In place of calculations or measurements, all entries below give a machine-learned model's estimate of what the named method would yield. Some random noise has been added.

In this work, the relaxed interfacial work of separation for NiAl(110) on CoSi₂(111) with 10.2 S atoms per square nanometre where the two meet (remark: this method has passed no lab check, and failed one on pairs that react) at the ML-predicted r2SCAN+rVV10 level is 1.4 J/m2.
For the film-substrate work of separation (including relaxation, with the impurity remaining on the surface where it is more stable) for Ag(111) on TaN-terminated Ta₂N(112̄1) with N impurities at 9.8e14 cm⁻² trapped beneath the film (remark: not checked against measurements), the ML-predicted DFT (r2SCAN) value is 0.47 J/m2.
Entry for RuB₂(110) covered first with Cl at 8.3 atoms per nm² and then with Sb(0001) (remark: not checked against measurements): ML-predicted DFT (r2SCAN) relaxed work of separation = about 0.1 J/m2.
According to ML-predicted DFT (r2SCAN), the relaxed work of adhesion for an overlayer of Au(111) on Co-terminated CoSi(111) with 0.62 ML of C at the buried interface (remark: not checked against measurements) equals 0.83 J/m2.
The work of separation (relaxed separated slabs minus the joined interface, per unit area, with the impurity on its preferred side) for LaAlO₃(112̄0) covered first with B at a dose of 2.5e14 cm^-2 and then with TiN(001) (remark: not checked against measurements), according to ML-predicted DFT (r2SCAN), is 1.26 J/m2.
[ML-predicted r2SCAN+rVV10] The relaxed work of separation (cost per unit area of detaching the film, with the impurity on the more favourable face) for Rh(001) bonded to LaPO₄(010) with S at a coverage of 0.58 ML in between (remark: this method failed a lab check: a work of adhesion's change between two substrates) is 0.39 J/m2.
For the Sr(111)/Ta-terminated Ta₂N(101̄1) junction incorporating a sheet density of 1.1e15 S atoms per cm² (remark: this method has passed no lab check, and failed one on pairs that react), the ML-predicted r2SCAN+rVV10 work of separation after relaxation is 2.1 J/m2.
ML-predicted r2SCAN+rVV10 work of adhesion (energy per area to part the interface into relaxed surfaces, leaving the impurity where the energy is lower) for the Ru(0001)/Ta₂C(011̄2) interface after the addition of H at a dose of 2.2e14 cm^-2 (remark: this method has passed no lab check, and failed one on pairs that react): 4.0 J/m2.
For the work of adhesion (energy per area to part the interface into relaxed surfaces, leaving the impurity where the energy is lower) of a layer of NiAl(110) on a substrate of ε-TaN-type TaN(112̄0) with 8.6e14 atoms/cm² of H sandwiched between them (remark: this method has passed no lab check, and failed one on pairs that react), ML-predicted r2SCAN+rVV10 yields 0.9 J/m2.
In the case of MoN(101̄1) coated with W(110), with Cl at an areal density of 4.7 nm^-2 at the boundary (remark: this method has passed no lab check, and failed one on pairs that react), the impurity-modified work of separation from ML-predicted r2SCAN+rVV10 is about 0.8 J/m2.
Question: For the W(110)/Ti₅Si₃(101̄0) boundary decorated with 7.3 atoms of Zr per square nanometre (remark: not checked against measurements), what is the relaxed separation work (lower of the values for leaving the impurity on the film or on the substrate) in ML-predicted DFT (r2SCAN)? Answer: about 2.8 J/m2.
Within the ML-predicted DFT (r2SCAN) approximation, the work of adhesion (energy per area to part the interface into relaxed surfaces, leaving the impurity where the energy is lower) for Pb(111) on Ti-terminated Ti₅Si₃(101̄1) with 5.7e14 atoms/cm² of H between them (remark: not checked against measurements) takes the value 0.95 J/m2.
The short answer is that the ML-predicted r2SCAN+rVV10 relaxed work of separation (impurity left on the energetically preferred surface) for Ru(0001) in contact with CaF₂(111) across an interface containing 1.1e15 atoms/cm² of Cl (remark: this method failed a lab check: a work of adhesion's change between two substrates) is 0.6 J/m2.
For reference, the ML-predicted r2SCAN+rVV10 relaxed separation work (lower of the values for leaving the impurity on the film or on the substrate) for an interface holding 8.9 C atoms per square nanometre between Tl(0001) and B-terminated W₂B(001) (remark: this method has passed no lab check, and failed one on pairs that react) is 0.79 J/m2.
